Estimates from a network trained on simulations

When glassy B₀.₈₁Al₀.₁₉O₀.₇₅N₀.₅ is calculated with ML-r2SCAN+rVV10 (remark: a learned potential made the glass), the density is 2.2 g/cm³.
When V on Mg's site in MgCd2S3 (Imm2) is calculated with ML-HSE06 (remark: further charges may be stable), the transition level above valence band (+1/0) is 2.1 eV.
When Ba2LaZn3 (Cmmm) is calculated with ML-r2SCAN, the plasma frequency is 3.5 eV.
We ran ML-r2SCAN+U on Ba4SrU3O12 (C2) and found that its hole mass is 19 m_e.
When the (041) facet of orthorhombic AsB (Cmcm) is calculated with ML-r2SCAN+rVV10, the work function is 5.0 eV.
We ran ML-r2SCAN+rVV10 on glassy Al₀.₅₇Si₀.₂₉B₀.₁₄O₁.₄₁N₀.₁₅₇ (remark: a learned potential made the glass) and found that its density is 2.7 g/cm³.
We ran ML-r2SCAN on the Pt₂Ge/ZnS (001) interface and found that its interface energy is 1.1 J/m².
When tetragonal Au₂Ga₄Sn (P4₂/mnm) is calculated with ML-r2SCAN, the plasma frequency is 6.0 eV.
We ran ML-HSE06 on O on S's site in BiGa2S4 (P4/nnc) (remark: further charges may be stable) and found that its transition level above valence band (+1/0) is 0.2 eV.
When orthorhombic BaMgS₃Zn (Pmn2₁) is calculated with ML-r2SCAN, the bulk modulus is 50 GPa.
We ran ML-r2SCAN+U on triclinic Ir₈La₁₆Ni₇O₄₈Sr (P1̄) and found that its bulk modulus is 167 GPa.
When trigonal Al₈Nb₇Si₈TiZn₈ (P3₁21) is calculated with ML-r2SCAN, the bulk modulus is 142 GPa.
When the (1-10) surface of Na16B8O21 (P1) is calculated with ML-r2SCAN, the surface energy is 0.6 J/m².
When triclinic C₁₈H₁₁IN₂O (P1̄) is calculated with ML-r2SCAN+rVV10, the electron effective mass is 6 electron masses.
We ran ML-r2SCAN+U+rVV10 and HSE06 on monoclinic Br₃CrFr (C2/m) and found that its electronic permittivity is 3.3.
When the interface of InAs with Al₀.₃₁₂₅Ga₀.₆₈₇₅As₀.₉₃₇₅Sb₀.₀₆₂₅ on a (001) InAs substrate is calculated with ML-HSE06 + spin-orbit coupling (remark: this method failed a lab check), the hole barrier from the first layer into the second is -0.2 eV.